compound; method; remark; average cation coordination number
a-Hf0.5Al0.31Ta0.19O1.94; ML-r²SCAN+rVV10; a learned potential made the glass; 5.79
amorphous aluminum hafnium oxynitride (Al0.57Hf0.43O1.164N0.367); ML-r²SCAN+rVV10; a learned potential made the glass; 5.12